| crystal | symmetry | system | functional | remark | result |
|---|---|---|---|---|---|
| cubic Mo4Fe2C | Fd-3m | - | ML-r2SCAN meta-GGA | - | bulk modulus B 260 GPa |
| monoclinic KNaCuSbSe4 | C2/c | - | ML-DD-RSH-CAM with spin-orbit coupling | - | estimated band-gap energy 2.1 eV |
| Sn(OH)Br | P63/mmc | at 300 K | ML-r2SCAN meta-GGA | - | isotopically pure lattice thermal conductivity 2.6 W/m-K |
| trigonal ZrTaAl | P-3m1 | - | ML-r2SCAN meta-GGA | - | shear modulus 67 GPa |
| monolayer MoTe2 supported on VN(100) | - | - | ML-r2SCAN+rVV10 with HSE06 band edges | this method failed a lab check | n-SBH 0.3 eV |
| tetragonal FeTi5Sn2O16 | I4_1/a | at 300 K | ML-r2SCAN+U | - | isotopically pure lattice thermal conductivity 2.6 W/m-K |
| glassy 64.9ZrO2·27.7P2O5·7.4Nb2O5 | - | - | ML-r2SCAN meta-GGA | a learned potential made the glass | zero-frequency dielectric constant 12 |
| cubic Ir4Zn3Ga | Im-3m | - | ML-r2SCAN meta-GGA | - | plasma energy 7.1 eV |
| Ba2ZrSe4 | I4/mmm | - | ML-GW (G0W0@r2SCAN) | - | estimated band-gap energy 1.3 eV |
| orthorhombic Y6CdCu6Sb2Se15O6 | Pnma | - | ML-r2SCAN meta-GGA | - | effective hole mass 1.8 m_e |
| MgO(100) contacted by Ti5Si4(001), coincidence cell 2 | - | - | ML-r2SCAN+rVV10 with HSE06 band edges | this method failed a lab check | n-SBH 2.7 eV |
| InGaAs2(001) contacted by ScPd3 | - | - | ML-r2SCAN meta-GGA | - | interfacial energy γ 0.4 J m⁻² |
| triclinic Rb3GePSe7 | P-1 | - | ML-HSE06 hybrid DFT | - | optical dielectric constant 4.4 |
| stack of two TiOBr monolayers | - | - | ML-r2SCAN+rVV10 | this method failed a lab check | W_sep 0.23 J m⁻² |
| (010)-oriented orthorhombic Zn3Co6Sn19Au2 surface | Pnnm | - | ML-RPBE | - | ΔE_H (RPBE) 0.1 eV |
| (001)-oriented orthorhombic Pd3Au surface | Pmmn | - | ML-BEEF-vdW, on RPBE's structures | - | energy of adsorption Ead of oxygen at the BEEF-vdW level 1.6 eV |